Estimates for ideal, clean interfaces

When MAX-phase Ti2GaN(0001)/orthorhombic FeAl6(100) is calculated with surrogate r2SCAN+rVV10, the work of separation is 3.7 J m-2.